According to ML-r2SCAN+rVV10 with HSE06 band edges, the Al(111)/SnS2 monolayer contact (remark: this method failed a lab check) has an Ec − EF at the interface of 0.88 eV.
At the ML-r²SCAN level, a neutral Se vacancy (V_{Se}) in HfCaSe3 in #62 (Se-rich conditions) shows an energy of formation of 3.70 eV.
At the ML-r²SCAN level, Mg4CaSr5 in #123 shows a bulk elastic modulus of 18.6 GPa.
At the ML-r2SCAN+rVV10 level, Ba4Sb3 in I-43d shows a shear modulus G of 14.7 GPa.
At the ML model of a learned potential level, amorphous Ge13Sb11S76 (at.%) shows a dens. of 2.75 g cm⁻³.
At the ML-r2SCAN+U level, Mo2MnNiMg2Li2O8 in #21 shows a predicted band gap of 2.57 eV.
According to ML-r2SCAN+rVV10, In3Sc15Tb2Se30 in #216 has an E_f of -1.78 eV per atom.
According to ML-r2SCAN+rVV10, the Ta(110)/TaN-terminated TaN(10−11) (tungsten carbide structure) interface (remark: this method failed a lab check) has a separation work of 4.25 J/m2.
According to ML-HSE06+SOC, In0.4375Al0.5625As0.25P0.75/AlP on AlP(110) (remark: this method failed a lab check) has a barrier height for electrons going from In0.4375Al0.5625As0.25P0.75 to AlP of 0.08 eV.
At the ML-HSE06 level, Sn2ZnCdO6 in #146 shows a predicted band gap of 2.80 eV.
According to ML-HSE06, CsV2Br8 in P-1 has a predicted band gap of 0.10 eV.
At the ML-r²SCAN level, the Al13Ti15(1 0 0) surface in #12 shows a WF of 4.26 eV.
According to ML-r2SCAN+rVV10, amorphous BaO–La2O3–P2O5 (66.7 mol% BaO, 20 mol% La2O3, 13.3 mol% P2O5) (remark: a learned potential made the glass) has a modulus of elasticity of 47.5 GPa.
At the ML-HSE06 level, Zr-site Nb (Nb_{Zr}) in ZrSiO4 in #88 (remark: further charges may be stable) shows a (+1/0) thermodynamic transition level above the valence band edge of 3.21 eV.
At the ML-r²SCAN level, the Sn2Cu(1 0 0) surface in #65 shows a WF of 4.29 eV.
According to ML-r²SCAN, the (120) surface of CaLuAgTe3 in Pnma has an ionization potential of 5.05 eV.
At the ML-HSE06 level, Zr-site Al (Al_{Zr}) in Ti2ZrPb3O9 in #25 (remark: further charges may be stable) shows a (0/−1) thermodynamic transition level above the valence band edge of 0.15 eV.
At the ML-HSE06 level, Ge3AsSe4Br in #186 shows a high-frequency dielectric constant ε∞ of 8.2.
According to ML-r2SCAN+rVV10, Pb2Cl3F in C2/m has an effective mass of electrons of 0.75 mₑ.
At the ML-r2SCAN+rVV10 level, AuSb3 in #113 shows a predicted band gap of 0.00 eV.
At the ML-r²SCAN level, the TaSc8Zr3C4(0001) surface in #160 shows an E_surf of 1.29 J/m2.
At the ML-r2SCAN+rVV10 level, the (10-14) surface of Ba4CaSe5 in R-3m (from the bulk band edges) shows an ionization potential of 4.65 eV.
According to ML-HSE06, AlTe3 in #204 has a predicted band gap of 0.03 eV.
At the ML-r2SCAN+D3 level, amorphous Ge18Te20Se62 (at.%) (remark: a learned potential made the glass) shows a formation energy per atom of -0.06 eV per atom.